ML-r2SCAN gives Ni4Te2AsP (R3m) an interband imaginary permittivity ε″ at 2 eV of 16. ML-r2SCAN gives Ni3ONb2 (I-4m2) an interband imaginary permittivity ε″ at 2 eV of 25.